Estimated by a model fitted to DFT

ML-estimated HSE06 run on 4H-SiC (space group P63mc), Nb on C's site next to P on Si's site finished: association energy for (Nb_C-P_Si)^2+ formed from Nb_C^1+ + P_Si^1+ (positive = bound) = 0.12 eV
estimated HSE06 run on GaN (gallium(III) nitride), defect pair of an interstitial C atom and a Mn-on-Ga substitution finished: association energy for neutral pair from neutral constituents (positive = bound) = 1.91 eV
estimated HSE06 run on corundum (aluminium oxide), defect pair of a Ga-on-Al substitution and a Fe-on-Al substitution finished: association energy for (Fe_Al-Ga_Al)^2- formed from Fe_Al^2- + Ga_Al^0 (positive = bound) = 0.1 eV
ML-estimated HSE06 run on monoclinic hafnium dioxide, defect pair of a W-on-Hf substitution and a Hf-on-O antisite defect finished: association energy for neutral pair from neutral constituents (positive = bound) = 2.19 eV